Estimated by a model fitted to DFT

hexagonal Nb2AlC(0001) with an orthorhombic ZrPtGe(101) overlayer
functional: estimated r2SCAN+rVV10
ideal work of separation: 4.5 J/m2

cubic ZnTe(110) with an orthorhombic K2Se3(100) overlayer
functional: estimated r2SCAN+rVV10
ideal work of separation: 0.57 J/m2

cubic IrSb3(110) with an orthorhombic P(010) overlayer
functional: estimated r2SCAN+rVV10
ideal work of separation: 1.07 J/m2

Au(001)/rock salt-structured ScN(001) interface
functional: estimated r2SCAN+rVV10
remark: this method failed its lab check
ideal work of separation: 1.39 J/m2

P-3m1 CaMg2Bi2(0001) on Pnma BaCu2S2(001)
functional: estimated r2SCAN+rVV10
ideal work of separation: 1.29 J/m2

I4/mcm Hf2Si(211) on R-3m RbHoS2(0001)
functional: estimated r2SCAN+rVV10
remark: this method failed a lab check: work of separation
ideal work of separation: 0.29 J/m2

hexagonal MoS2(0001) with a hexagonal NbAu2(10-10) overlayer
functional: estimated r2SCAN+rVV10
remark: this method failed a lab check: work of separation
ideal work of separation: 1.74 J/m2

cubic ZrC(100) with a tetragonal Sr2Nb5O9(001) overlayer
functional: estimated r2SCAN+rVV10
ideal work of separation: 1.28 J/m2